# Approximate values from a learned model (not calculations)

Compound; Theory; ΔG_seg at grain boundaries [eV]
Pd dissolved in Mo at 700 K; ML-DFT (r2SCAN); -1.2
Ru in Ti at 400 K; ML-DFT (r2SCAN); -0.5
Ru dissolved in Pd at 650 K; ML-DFT (r2SCAN); -0.2
N dissolved in Al at 450 K; ML-DFT (r2SCAN); -0.4
Se dissolved in Ta at 450 K; ML-DFT (r2SCAN); -1.7
Ba in Co at 700 K; ML-DFT (r2SCAN); -2.2
O dissolved in Ru at 600 K; ML-DFT (r2SCAN); -1.5
C dissolved in Rh at 450 K; ML-DFT (r2SCAN); -0.8
Ti dissolved in Mo at 900 K; ML-DFT (r2SCAN); -0.1
Na dissolved in Mo at 600 K; ML-DFT (r2SCAN); -1.2
Cr dissolved in Ag at 850 K; ML-DFT (r2SCAN); 0.0
La in Mo at 850 K; ML-DFT (r2SCAN); -2.1
F dissolved in Cu at 850 K; ML-DFT (r2SCAN); -0.9
O in Rh at 600 K; ML-DFT (r2SCAN); -1.2
Sb in Cu at 450 K; ML-DFT (r2SCAN); -0.7
Tl in Ni at 700 K; ML-DFT (r2SCAN); -1.0
Ti in Au at 800 K; ML-DFT (r2SCAN); -0.1
Bi dissolved in Ag at 550 K; ML-DFT (r2SCAN); -0.3
C in Ru at 850 K; ML-DFT (r2SCAN); -1.0
Zr dissolved in Ta at 750 K; ML-DFT (r2SCAN); -0.5
Ge impurity in HCP Co at T = 800 K; ML-DFT (r2SCAN); -0.3
Be dissolved in Cu at 750 K; ML-DFT (r2SCAN); -0.4
In dissolved in Ti at 600 K; ML-DFT (r2SCAN); -0.2
Be dissolved in Cu at 800 K; ML-DFT (r2SCAN); -0.4
I dissolved in Cu at 750 K; ML-DFT (r2SCAN); -1.3
Zn in Ir at 800 K; ML-DFT (r2SCAN); -0.3
Os dissolved in Mo at 450 K; ML-DFT (r2SCAN); -0.9
Pt in Rh at 600 K; ML-DFT (r2SCAN); -0.2
Li dissolved in Cu at 750 K; ML-DFT (r2SCAN); -0.2
Ta in Al at 450 K; ML-DFT (r2SCAN); -0.3
Ru in Pd at 450 K; ML-DFT (r2SCAN); -0.2
Co dissolved in Ti at 400 K; ML-DFT (r2SCAN); -0.7